Formula  Space group  Theory  Remark  Maximum integrated spin magnetization within an atomic sphere [μB]
Si2Fe2Ir2InGa  P-4m2  ML-r²SCAN  -  2.4
Pr2IrZn4  P4/nmm  ML-r²SCAN  4f moments left out  0.2
Ti2Fe2CoZnAl2  P-4m2  ML-r²SCAN  -  1.8
Ni6NbRu  I4/mmm  ML-r²SCAN  -  0.6
Sr2NiCoSi4O12  C2  ML-r²SCAN+U  -  2.5
MgMnInSb2Ru  Ibam  ML-r²SCAN  -  3.8
Ca4Y2Cu5AgO14  Cmmm  ML-r²SCAN+U  -  0.5
AlVSiBO6  P-1  ML-r²SCAN+U  -  2.2